Task: estimate the ML-DFT (r2SCAN) result for MoNiO₁₀Sr₃Zn₃ (space group No. 113).
Answer: birefringence 0.026

Task: estimate the ML-HSE06, of the electrons alone, at long wavelengths result for ZnSe2 (space group Pa-3).
Answer: birefringence 0.000

Q: What does ML-r2SCAN and r2SCAN+rVV10 give for CuIn₂K₂S₉Ta (space group No. 70)?
A: The birefringence is 0.439.

Q: What does ML-r2SCAN and r2SCAN+rVV10 give for YSb3Se6 (space group P21/m)?
A: The birefringence is 0.537.

Task: estimate the ML-hybrid DFT (HSE06) result for Mg5OS4 (space group I-4m2).
Answer: birefringence 0.011

Task: estimate the ML-hybrid DFT (HSE06) result for CaZn(SO4)2 (space group P21/c).
Answer: birefringence 0.024

Q: What does ML-hybrid DFT (HSE06) give for AsCsSb (space group No. 69)?
A: The birefringence is 0.672.

Q: What does ML-r2SCANh, of the electrons alone, at long wavelengths give for Ag₂₁As₉Se₃₁ (space group No. 1)?
A: The birefringence is 0.125.

Q: What does ML-hybrid DFT (HSE06) give for Cs₂Dy₃RbTe₆ (space group No. 12)?
A: The birefringence is 0.248.

Q: What does ML-hybrid DFT (HSE06) give for Co₂MoO₆Zr (space group No. 139)?
A: The birefringence is 0.038.

Q: What does ML-hybrid DFT (HSE06) give for Ga₂O₁₀Rb₂Si₃ (space group No. 43)?
A: The birefringence is 0.017.

Task: estimate the ML-hybrid DFT (HSE06) result for TlBiS2 (space group R-3m).
Answer: birefringence 0.091

Task: estimate the ML-r2SCANh, of the electrons alone, at long wavelengths result for Ag2ZnSiTeSe3 (space group Cc).
Answer: birefringence 0.089

Task: estimate the ML-DFT (r2SCAN) result for BaMo2S4(PS4)2 (space group P21/c).
Answer: birefringence 0.325

Task: estimate the ML-hybrid DFT (HSE06) result for GdHoV2NO10 (space group Pna21).
Answer: birefringence 0.081

Task: estimate the ML-r2SCAN and PBEsol+U result for Cu₂FeI₄Si (space group No. 156).
Answer: birefringence 0.303